DyIr3B2 in P6/mmm, (10-11) surface by an ML model of the study of adsorption in HSE06+D4 (starting from r2SCAN's structures) -> sulfur adsorption energy E_ads at the HSE06-D4 level -2.61 eV
Zr4TiNi in P4/mcc, (100) surface by ML-RPBE -> RPBE adsorption energy of O -3.14 eV
monoclinic Al12 Tc1 W5(106) surface in P2/m, No. 10 by ML-r2SCAN meta-GGA -> E_ads(F) from r2SCAN -1.51 eV
Ta2WOs in Fm-3m, (110) surface by an ML model of the study of adsorption in HSE06 (starting from r2SCAN's structures) -> ΔE_H* (HSE06) -1.13 eV
cubic Ge1 Li1 Ni2(110) surface in Fm3̄m, No. 225 by ML-RPBE -> RPBE adsorption energy of O -0.08 eV
rhombohedral Ca2 Pd6 Si1(0001) surface in R3̄m, No. 166 by ML-RPBE -> NH₂ adsorption energy using the revised PBE functional of Hammer, Hansen and Nørskov -0.15 eV
monoclinic Pt2 Sb3 Sn1(112) surface in Pm, No. 6 by ML-RPBE -> RPBE adsorption energy of O 1.10 eV
orthorhombic Ni1 Pt1 Si2(010) surface in Pmc2₁, No. 26 by an ML model of the study of adsorption in HSE06 (starting from r2SCAN's structures) -> ΔE_H* (HSE06) -0.66 eV
cubic La3 N1(211) surface in Pm3̄n, No. 223 by ML-RPBE -> RPBE adsorption energy of S -3.48 eV
orthorhombic Dy3 Ni3 Sn1(021) surface in Cmcm, No. 63 by ML-r2SCAN meta-GGA -> E_ads(F) from r2SCAN -2.93 eV
orthorhombic Ir10 P6 Sr1(210) surface in Pnma, No. 62 by ML-r2SCAN meta-GGA -> E_ads(H) from r2SCAN -0.85 eV
Al2Sn3H3Os3Pd2 in Pmma, (001) surface by ML-r2SCAN meta-GGA -> E_ads(H) from r2SCAN -0.23 eV
LaMoTiC in P4/nmm, (111) surface by ML-RPBE -> RPBE adsorption energy of N -2.31 eV
rhombohedral Cl4 Pd6 S2 V1(112̄3) surface in R32, No. 155 by ML-r2SCAN meta-GGA -> E_ads(O) from r2SCAN 0.42 eV
PdOsS3 in Pca21, (110) surface by an ML model of the study of adsorption in HSE06 (starting from r2SCAN+rVV10's structures) -> ΔE_S* (HSE06) -0.30 eV
Ca3SeS2 in Immm, (130) surface by ML-RPBE -> RPBE adsorption energy of N 2.27 eV